Machine-learning estimates, not calculations

| crystal | symmetry | case | functional | remark | result |
|---|---|---|---|---|---|
| diamond (C) | - | Na in an interstitial position complexed with vanadium in an interstitial position | surrogate HSE06 | - | Eb for Fermi energy at mid-gap (isolated defects minus complex) 0.1 eV |
| monoclinic ZrO2 | P21/c, no. 14 | (Ni_Zr + Li_i) complex | estimated HSE06 | - | Eb for Fermi energy at mid-gap (isolated defects minus complex) 1.13 eV |
| m-HfO2 | - | (Ag_Hf + In_Hf) complex | ML-HSE06 | shallow levels aren't counted | (0/-) level relative to the valence band maximum 0.85 eV |
| diamond-cubic Ge | Fd-3m | Al on Ge's site next to Zn on Ge's site | ML-HSE06 | - | Eb for (Al_Ge–Zn_Ge)′′ formed from Al_Ge′ + Zn_Ge′′ + h⁺ (isolated defects minus complex) -0.41 eV |
| bixbyite In2O3 | Ia-3 | Hf on In's site next to Sn on In's site | ML-estimated HSE06 | - | Eb for neutral defects (isolated defects minus complex) -0.34 eV |
| zinc-blende GaAs | - | (Lu_Ga + Be_i) complex | ML-HSE06 | - | Eb for Fermi energy at the conduction band edge (isolated defects minus complex) 0.28 eV |
| SiC | F-43m | Bi migration by the vacancy mechanism, 3C, on C's site, paired with a vacancy of C, charge +1 | estimated r2SCAN | - | migration barrier 6.93 eV |
| B1 N1 | F-43m, no. 216 | (C_N + Zr_B) complex | ML-HSE06 | shallow levels aren't counted | (0/-) level's depth below the conduction band minimum 0.16 eV |
| w-AlN | - | (As_Al + H_i) complex | estimated HSE06 | - | Eb for neutral defects (isolated defects minus complex) 2.17 eV |
| θ-Al2O3 | C2/m, no. 12 | (Ga_O + C_i) complex | estimated HSE06 | - | Eb for (Ga_O–C_i)′′ formed from Ga_O′ + C_i′ (isolated defects minus complex) 0.83 eV |
| wurtzite ZnO | - | (Si_Zn + Mn_i) complex | ML-predicted HSE06 | shallow levels aren't counted | (3+/2+) level relative to the valence band maximum 1.02 eV |
| 2H-MoS2 | - | (Ga_Mo + O_i) complex | surrogate HSE06 | - | Eb for (Ga_Mo–O_i)′′′ formed from Ga_Mo′′′ + O_i^× (isolated defects minus complex) -0.07 eV |
| rutile SnO2 | P42/mnm, no. 136 | (Li_Sn + Y_Sn) complex | surrogate HSE06 | shallow levels aren't counted | (0/-) level relative to the valence band maximum 1.24 eV |
| InGaZnO4 (indium gallium zinc oxide) | P2/m, no. 10 | (La_In + Mg_In) complex, atomically ordered alloy | ML-predicted HSE06 | - | Eb for (La_In–Mg_In)^× formed from La_In^× + Mg_In^× (isolated defects minus complex) 0.27 eV |
| hexagonal GaN | - | (Ca_Ga + Ti_Ga) complex | estimated HSE06 | shallow levels aren't counted | (+/0) level relative to the valence band maximum 0.13 eV |
| Si | Fd-3m, no. 227 | migration of the N_Si–V_Si pair, diamond-cubic, +2 charge state | surrogate r2SCAN | - | migration barrier 2.87 eV |